Surrogate-model predictions

estimated r2SCAN+rVV10 predicts that R-3c Zr3O(10-11) on P4/nmm Ba2OTe(001) (remark: this method failed a lab check: work of separation) has a work of interfacial separation of 1 J/m^2.
estimated r2SCAN+rVV10 predicts that a B2 NdZn (110)/face-centered cubic Pt (111) stack has a work of interfacial separation of 4.26 J/m^2.
estimated r2SCAN+rVV10 gives a rhombohedral Bi3Se4 (0001)/hexagonal Pm (0001) stack a work of interfacial separation of 2.66 J/m^2.
estimated r2SCAN+rVV10 predicts that a hexagonal AuSn (10-11)/orthorhombic Nb5B6 (010) stack has a work of interfacial separation of 3.26 J/m^2.